Estimated by a model fitted to DFT

Task: estimate the ML-HSE06 result for a C self-interstitial neighboring vanadium at an interstitial site in 4H-SiC (remark: shallow levels aren't counted).
Answer: (+1/+2) double donor level below the conduction band 2.41 eV

Q: What does ML-estimated HSE06 give for the Fe_Hf-Lu_Hf complex in monoclinic HfO2 (remark: shallow levels aren't counted)?
A: The transition level below conduction band (+1/0) is 5.21 eV.

Task: estimate the estimated HSE06 result for a complex of nitrogen at an oxygen site and selenium replacing an oxygen atom in alpha-quartz SiO2 (remark: shallow levels aren't counted).
Answer: ε(+2/+1) measured down from the conduction band edge 6.71 eV

Task: estimate the estimated HSE06 result for the C_O substitutional defect immediately neighbouring a single N interstitial in corundum (Al2O3) (remark: shallow levels aren't counted).
Answer: transition level below conduction band (+1/0) 4.18 eV